Surrogate-model predictions

monoclinic HfO2, extra, interstitial Na atom beside Sr replacing a Hf atom by ML-HSE06 (remark: shallow levels aren't counted) → +2/+1 ionization level above the VBM 0.33 eV
alpha-quartz SiO2 in P3221, single Se atom replacing O and C on the O sublattice side by side by estimated HSE06 (remark: shallow levels aren't counted) → -1/-2 ionization level above the VBM 5.41 eV
θ-Al2O3, complex of carbon in place of one oxygen atom and tin at an aluminum site by ML-HSE06 (remark: shallow levels aren't counted) → ε(+1/0) above the valence band maximum 2.66 eV